Task: estimate the ML-r²SCAN result for triclinic K3Na3Al2H12 [P-1] (remark: without LO-TO splitting).
Answer: highest zone-center phonon frequency 1678 cm⁻¹

Task: estimate the ML-r²SCAN result for orthorhombic IrPd4In5 [Cmmm].
Answer: plasma frequency 6.1 eV

Task: estimate the ML-r²SCAN result for SiO2/HfO2 (amorphous, oxide dipole layer with Gd/Nb = 75/25) (remark: a learned potential made the glass; this method failed a lab check; the HfO2 is largely crystalline).
Answer: threshold shift -0.30 V

Q: What does ML-HSE06 give for a (001) slab of tetragonal CdZnTe2 [P-4m2] (from the bulk band edges)?
A: The ionization potential is 5.4 eV.

Q: What does ML-PBEsol give for monoclinic Sc2Zr3N4 [C2/m]?
A: The bulk modulus is 197 GPa.

Q: What does ML-r2SCAN and r2SCAN+rVV10 give for orthorhombic Fe2Nb4O13 [Cccm]?
A: The electronic permittivity is 5.0.

Task: estimate the ML-HSE06 result for monoclinic RbNaZrS3 [C2/c].
Answer: estimated band gap 2.9 eV

Q: What does ML-r²SCAN give for cubic Cs2Ca2(MoO4)3 [P213]?
A: The hole mass is 40 m_e.

Q: What does ML-r²SCAN give for hexagonal Mg6RhIn2 [P-62m]?
A: The shear modulus is 27 GPa.

Task: estimate the ML-r2SCAN with HSE06 band edges result for Nb4N5 deposited on ZnSe(001) (remark: this method failed a lab check).
Answer: electron barrier 1.1 eV

Q: What does ML-r2SCAN+rVV10 give for non-crystalline indium-antimony-tellurium (5 at.% In, 13 at.% Sb and 82 at.% Te) (remark: a learned potential made the glass)?
A: The Young's modulus is 21 GPa.

Q: What does ML-HSE06 give for a missing Tl atom in tetragonal Tl4GeI6 [P4/mnc] (remark: further charges may be stable)?
A: The transition level above valence band (+1/0) is 0.2 eV.

Task: estimate the ML-HSE06+SOC result for Si0.25Ge0.75/Si0.75Ge0.25 on GaAs(110) (remark: this method failed a lab check).
Answer: hole barrier from the first layer into the second 0.3 eV

Q: What does ML-r²SCAN give for a (01-18) slab of rhombohedral RbCoNb6 [R-3m]?
A: The surface energy is 1.0 J/m².

Task: estimate the ML-r2SCAN+rVV10 result for orthorhombic C12H10F2N2O4Pd [Ibam].
Answer: mean electron effective mass 6 electron masses

Q: What does ML-r2SCAN+rVV10 give for the CoSi2(110)/SnO monolayer junction?
A: The unrelaxed work of separation is 1.4 J/m².

Q: What does ML-r2SCAN+rVV10 give for R-3c AlF3(01-12) on P63/mmc WS2(0001) (remark: this method failed a lab check)?
A: The work of separation is 0.2 J/m².

Q: What does ML-r²SCAN give for monoclinic Nb35WBi18 [Cm]?
A: The bulk modulus is 124 GPa.

Q: What does ML-r2SCAN+D4, without spin-orbit coupling give for tetragonal AsCl3F2 [I-4]?
A: The mean electron effective mass is 1.1 electron masses.

Task: estimate the ML-r2SCAN+rVV10 result for orthorhombic Rb2Se3(110) grown on cubic BaSnO3(110), coincidence cell 2 (remark: this method failed a lab check).
Answer: work of separation 0.6 J/m²

Q: What does ML-r2SCAN+rVV10 give for orthorhombic Ba2ZnSbP [Cmc21] (remark: without LO-TO splitting)?
A: The highest zone-center phonon frequency is 297 cm⁻¹.

Q: What does ML-r2SCAN+rVV10 with HSE06 band edges give for P2/c GdTaO4(11-1) on P63/mmc MoS2(0001) (remark: 4f levels left out)?
A: The valence offset (film less substrate) is -2.3 eV.

Q: What does ML-r²SCAN give for FeAl deposited on InP(110)?
A: The interface energy is 0.9 J/m².

Task: estimate the ML-r²SCAN result for monoclinic NiAl3 [Pc].
Answer: plasma frequency 4.0 eV

Task: estimate the ML-r2SCAN on a learned potential's paths result for vacancy-mediated Cu self-diffusion in wurtz-stannite Cu2MgSiS4 (ion charge: 1, path: the easiest).
Answer: migration barrier 0.8 eV

Q: What does ML-HSE06 give for Se on the P site in monoclinic BeSiAsP [Cc] (remark: further charges may be stable)?
A: The transition level above valence band (+1/0) is 1.6 eV.

Task: estimate the ML-r²SCAN result for the crystalline TaTiN2–a-SiO2 interface (remark: a learned potential made the glass).
Answer: unrelaxed work of separation 0.4 J/m²

Q: What does ML-HSE06 give for Cl on the O site in monoclinic YScO2(O2) [Cm] (remark: further charges may be stable)?
A: The transition level above valence band (+1/0) is 2.2 eV.

Q: What does ML-PBEsol give for Hf4InAsN2 [P-6m2]?
A: The resistivity at 300 K is 30 μΩ cm.

Q: What does ML-DD-r2SCANH with spin-orbit coupling give for orthorhombic Cs6ZrTi3Mo13O50 [Fdd2]?
A: The estimated band gap is 5.9 eV.

Q: What does ML-r²SCAN give for a (0001) slab of trigonal BaRhSbO6 [P312]?
A: The surface energy is 0.8 J/m².

Task: estimate the ML-r²SCAN result for a (010) slab of monoclinic SrLu2Ta2Cd2O11 [C2/c].
Answer: ionization potential 6.0 eV